# Estimates from a network trained on simulations for known or invented materials (not simulated directly)

NiZn3O4 (nickel zinc oxide) (Cm), substitutional Ag on the Zn site, under the most favorable growth conditions for the defect by ML-r2SCAN with HSE06 band edges (remark: further charges may be stable) => energy of defect formation with the Fermi level at the gap centre 1.6 eV
VBrF2 (C2/m) by ML-r2SCAN+U+rVV10 => E_f -2.4 eV atom⁻¹
glassy Co70B19Nb11 by ML-r2SCAN (remark: a learned potential made the glass) => energy of formation ΔEf 0.0 eV atom⁻¹
intermetallic Fe9Sn7 (Cmmm), (0 1 0) face by ML-r2SCAN => E_surf 1.0 J/m²
amorphous Si56Mg44 oxynitride with 10% N by ML-r2SCAN (remark: a learned potential made the glass) => per-atom formation energy -2.7 eV atom⁻¹
MnFeC2 (manganese iron carbide) (P21), (1 0 0) face by ML-r2SCAN => E_surf 1.9 J/m²
In0.4375Ga0.5625As/GaSb on Si0.75Ge0.25(110) by ML-HSE06 + spin-orbit coupling (remark: this method failed a lab check) => conduction band offset ΔEc (positive if lower in In0.4375Ga0.5625As) 0.2 eV
film of Li(110) (Im-3m) on CuTe(001) (Pmmn) by ML-r2SCAN+rVV10 (remark: this method failed a lab check) => work of separation (WoS) 1.3 J/m²
BaMgZnO3 (barium magnesium zinc oxide) (Cmcm) by ML-r2SCAN => E_f -2.4 eV atom⁻¹
glassy Fe41Co40B19 by ML-r2SCAN (remark: a learned potential made the glass) => energy of formation ΔEf 0.0 eV atom⁻¹
Ta2O5(100) with a Rh(001) overlayer by ML-r2SCAN+rVV10 (remark: this method failed a lab check) => interfacial cleavage energy 1.5 J/m²
ordered Mg21Zr4.5Ti1.5Mn2Ga6 (C2) by ML-r2SCAN => estimated band gap 0.0 eV
IrSn/AlGaAs2(110) interface by ML-r2SCAN with HSE06 band edges (remark: this method failed a lab check) => Ec − EF at the interface 1.0 eV
intermetallic Hf4Al8Cu3Ag3 (Cmcm) by ML-r2SCAN => B0 128 GPa
LaN7Si4Sr (P63mc) by ML-r2SCAN => estimated band gap 3.1 eV
KGaSe2 (Pca21), (010) surface by ML-r2SCAN+rVV10 => ionisation energy 4.6 eV
TiO2-HfO2-Al2O3 glass (molar ratio 47.9:45.7:6.4) by ML-r2SCAN with HSE06's shift (remark: a learned potential made the glass; this method failed a lab check) => estimated band gap energy by the Tauc method 4.2 eV
keutschite (AgAsCu2S4), substitutional N on the S site by ML-DD-RSH-CAM (remark: further charges may be stable) => (-1/0) thermodynamic transition level above the valence band edge 0.6 eV
Si26.2Ca7.7La6.5O39.4N20.3 glass by ML-r2SCAN with HSE06's shift (remark: a learned potential made the glass; this method failed a lab check) => estimated band gap energy by the Tauc method 4.9 eV
Sn3MoO6 (tin molybdenum oxide) (P-1) by ML-HSE06 => high-frequency dielectric constant 5.9
La3Ga4Ge4 (lanthanum gallium germanide) (P2/m), (0 0 1) face by ML-r2SCAN => workfunction 4.0 eV
Pnma CoB(210) on F-43m InP(100), fit 2 by ML-r2SCAN+rVV10 (remark: this method failed a lab check) => work of separation (WoS) 2.2 J/m²
GeIn5Te8 (C2) by ML-r2SCAN+rVV10 => estimated band gap 0.0 eV
NbVO5 (niobium vanadium oxide) (Cc) by ML-r2SCAN => ε(0) 28